Machine-learning estimates, not calculations

crystal, method, remark, work of separation W_sep [J/m2]
Ru(0001) on W2C(101) (ζ-Fe2N structure), ML-predicted r2SCAN+rVV10, "this method has passed no lab check, and failed one on pairs that react", 4.9